Values estimated by a neural network (not first-principles results)

amorphous ZrO2 covered by Zn3La by ML-r2SCAN (remark: a learned potential made the glass) → work per unit area to separate the interface without relaxation 2.50 J/m^2
a-Si19.3Ti15La1.4O50.7N13.5 by ML-r2SCAN (remark: a learned potential made the glass) → estimated bandgap with tail states 2.15 eV